Surrogate-model predictions:

monoclinic Zn5Cu4Ba2 (C2/m, monoclinic) was studied in ML-r2SCAN, where its density of states at the Fermi level with spin-orbit coupling equals 0.445 per eV per atom.